At the ML-r²SCAN with HSE06 band edges level, the point defect Va(O) in BaNiC₂O₆ (R3̄c, no. 167) (remark: further charges may be stable) shows a transition level above valence band (0/-1) of 4.5 eV.

At the ML-r²SCAN with HSE06 band edges level, the point defect La(As) in ordered GaAs₀.₅P₀.₅ (P4̄m2, no. 115) (remark: further charges may be stable) shows a transition level above valence band (0/-1) of 1.1 eV.

According to ML-hybrid DFT (HSE06), the point defect Cᵢ in antifluorite beryllium carbide (remark: further charges may be stable) has a transition level above valence band (0/-1) of 1.6 eV.

According to ML-r²SCAN with HSE06 band edges, the point defect Va(S) in magnesium pyrosulfate (P1, no. 1) (remark: further charges may be stable) has a transition level above valence band (0/-1) of 3.7 eV.